Rough figures, taken from calculations and perturbed at random

Calculations on vacancy-mediated manganese diffusion in TiC (Fm-3m) (rock-salt, on Ti's site, paired with a vacancy of Ti) with approximate r2SCAN (remark: The search reached its limit of time before it had tried every likely hop, so a lower path is likelier than usual; The C atoms round a vacancy of Ti can bond to each other in many ways, of which a search meets only some) yield a migration barrier (in all three dimensions) of 6.43 eV.

Calculations on Ru_Ag + V_Ag complex in Ag (fcc) with approximate r2SCAN yield a migration barrier (in all three dimensions) of 0.99 eV.

Calculations on F substituting O and migrating via a O vacancy with charge +3 in SnO2 (P42/mnm) (rutile) with approximate HSE06 (remark: The guest and the vacancy have formal charges of one sign, so they may repel, and be kept together only by the definition) yield a kinetic barrier to long-range diffusion (in all three dimensions) of 1.87 eV.

Calculations on vacancy-assisted La on Y sites (with V_Y), q = -3 in bixbyite Y2O3 with approximate r2SCAN yield a migration energy (in all three dimensions) of 2.96 eV.

Calculations on vacancy-mediated C_N (V_N partner) with charge 0 in Si3N4 (β-phase) with approximate r2SCAN (remark: In r2SCAN a form with the empty site further from the guest, or the host further rearranged, lies up to 0.4 eV below the lowest compact form; The program warned of excitonic_instability at the lowest form or on the highest hop, so an electronic state may not be the lowest; At the highest saddle the closed shell isn't the lowest electronic state) yield a rate-limiting migration barrier (at least along [0 0 1]) of 4.94 eV.

With approximate r2SCAN, we obtain for Br atom at an interstitial site [+1] in GeO2 (rutile) a migration enthalpy (along [0 0 1]) of 0.5 eV.

Calculations on C_int carrying total charge -2 in CaF2 (Fm-3m) (fluorite-type, unpaired electrons: 2) with approximate HSE06 (remark: In r2SCAN a form with the displaced host atom further from the guest, or the host further rearranged, lies up to 0.3 eV below the lowest compact form) yield a migration barrier (within the (1 1 1) plane) of 0.79 eV.

Calculations on vacancy-assisted Si on Ti sites (with V_Ti) in TiN (rock-salt) with approximate r2SCAN (remark: The lowest form has the vacancy as far from the guest as the definition allows, so they may repel, and be kept together only by the definition) yield an energy barrier for diffusion (excluding formation) (in all three dimensions) of 3.47 eV.

Calculations on W on interstitial sites carrying total charge 0 in GaSb (F-43m) (zinc-blende) with approximate r2SCAN (remark: At the highest saddle the closed shell isn't the lowest electronic state; If the spin changes on the way, to 2 unpaired electrons, the barrier in r2SCAN in the smaller cell could be as low as 1.24 eV; In r2SCAN, in the smaller cell, this record's own spin lies at only 1.50 eV at the highest saddle of the path with 2 unpaired electrons; If the spin changes on the way, to 4 unpaired electrons, the barrier in HSE06 could be as low as 1.10 eV) yield a migration barrier (in all three dimensions) of 1.42 eV.

Calculations on vanadium hopping between interstitial positions in Y₃Al₅O₁₂ (#230) (garnet, q=+2, unpaired electrons: 3) with approximate hybrid DFT (HSE06) yield a migration barrier (in all three dimensions) of 0.79 eV.

With approximate HSE06, we obtain for the -2 state of Cd substituting Zn and migrating via a Zn vacancy in zinc-blende ZnS a migration barrier (in all three dimensions) of 1.14 eV.

Calculations on the -2 state of substitutional P on the Ge sublattice diffusing with a Ge vacancy in Ge (diamond-cubic, unpaired electrons: 1) with approximate HSE06 (remark: At the lowest form or the saddle a carrier is only weakly bound, and spreads over much of the supercell) yield a migration barrier (in all three dimensions) of 1.28 eV.

With approximate r2SCAN, we obtain for Li on the Zn site paired with a Zn vacancy in the -3 charge state in zinc-blende ZnTe (remark: The guest and the vacancy have formal charges of one sign, so they may repel, and be kept together only by the definition) a migration barrier (in all three dimensions) of 0.9 eV.

Calculations on Cr_Ir + V_Ir complex in Ir (fcc) with approximate r2SCAN yield an energy barrier for diffusion (excluding formation) (in all three dimensions) of 2.28 eV.

Calculations on Sn on Ga moving with a neighbouring V_Ga in charge state -2 in Ga2O3 (β-phase) with approximate r2SCAN (remark: r2SCAN's barrier changed by -0.33 eV from the smaller supercell to the larger, so it may not be converged in the cell's size) yield a migration enthalpy (along [0 1 0]) of 3.29 eV.

With approximate HSE06, we obtain for N interstitial carrying total charge +3 in HfO2 (monoclinic) a long-range migration barrier (within the (1 0 0) plane) of 1.45 eV.

With approximate HSE06, we obtain for diffusing Cl interstitials with charge -1 in BAs (F-43m) (zinc-blende) a long-range migration barrier (in all three dimensions) of 2.17 eV.

Calculations on Ni atom at an interstitial site [+2] in SrTiO3 (I4/mcm) (tetragonal) with approximate HSE06 (remark: At the highest saddle the closed shell isn't the lowest electronic state; If the spin changes on the way, to 2 unpaired electrons, the barrier in r2SCAN could be as low as 1.77 eV; If the spin changes on the way, to 2 unpaired electrons, the barrier in HSE06 could be as low as 1.78 eV) yield a migration energy (in all three dimensions) of 2.6 eV.

With approximate r2SCAN, we obtain for P_i^-1 in HfZrO4 (Pc) (ordered ferroelectric) a rate-limiting migration barrier (along [0 0 1]) of 0.38 eV.

With approximate r2SCAN, we obtain for Br_i, q = -1 in GaAs (F-43m) (zinc-blende) an energy barrier for diffusion (excluding formation) (in all three dimensions) of 0.89 eV.

With approximate r2SCAN, we obtain for the interstitial As atom, q = +1 in CdTe (F-43m) (zinc-blende) a migration enthalpy (in all three dimensions) of 0.86 eV.

With approximate r2SCAN, we obtain for Mn in interstitial configuration [+2] in bulk 2H-WS2 (unpaired electrons: 5) a migration energy (within the (0 0 1) plane) of 0.98 eV.

With approximate r2SCAN, we obtain for S interstitial, q = 0 in GaP (F-43m) (zinc-blende) a migration enthalpy (in all three dimensions) of 0.07 eV.

With approximate r2SCAN, we obtain for the Ca_Ga–V_Ga complex [-4] in GaN (wurtzite) (remark: The guest and the vacancy have formal charges of one sign, so they may repel, and be kept together only by the definition) a migration barrier (within the (0 0 1) plane) of 2.1 eV.

Calculations on S in interstitial configuration [+2] in ZrSiO4 (zircon-type) with approximate r2SCAN yield an activation energy for migration (along [0 0 1]) of 1.51 eV.

With approximate r2SCAN, we obtain for interstitial Ge [0] in AlN (P63mc) (wurtzite) a kinetic barrier to long-range diffusion (within the (0 0 1) plane) of 1.25 eV.

Calculations on N on O moving with a neighbouring V_O carrying total charge -1 in litharge-type SnO with approximate r2SCAN (remark: In r2SCAN, at the highest saddle, a mostly filled level lies 0.15 eV above the host's conduction edge, so with that method's gap the defect may not hold this charge there) yield a migration barrier (within the (0 0 1) plane) of 2.2 eV.

With approximate r2SCAN, we obtain for vacancy-mediated molybdenum diffusion in Rh (Fm-3m) (fcc, on Rh's site, paired with a vacancy of Rh) a migration enthalpy (in all three dimensions) of 2.08 eV.

Calculations on interstitially diffusing Cl, q = -1 in orthorhombic Si2N2O with approximate r2SCAN yield a diffusion barrier (along [0 0 1]) of 0.81 eV.